Neural-network predictions (not simulated directly):

Fd-3m LiGa(111) on Imma SiB3(110) by ML-r2SCAN+rVV10 (remark: this method failed a lab check) -> work per unit area to separate the interface into two free surfaces 1.97 J m-2
NbO6Sr2Y (space group No. 14) by ML-r2SCAN -> bulk elastic modulus 147 GPa
Al4AuGa3La2 (space group No. 99) by ML-r2SCAN -> electron-phonon resistivity at 300 K 29.5 micro-ohm cm
amorphous Te41Bi22Al22Ge15 oxide by ML-r2SCAN+rVV10 (remark: a learned potential made the glass) -> formation energy per atom -1.66 eV/atom
Br6Cl4MgSb8Sr16 (space group No. 5), neutral bromine vacancy, under bromine-rich conditions by ML-r2SCAN+rVV10 -> formation energy E_f 4.20 eV
Cl2KO8Rb (space group No. 58) by ML-r2SCANh (remark: without LO-TO splitting) -> top zone-centre optical mode 1207 cm-1
BGeLiO4 (space group No. 82), fluorine substitutional on oxygen by ML-r2SCAN with HSE06 band edges (remark: further charges may be stable) -> (+/0) CTL above the VBM 4.61 eV
IrPTe (space group No. 198) by ML-r2SCAN (remark: without LO-TO splitting) -> top zone-centre optical mode 383 cm-1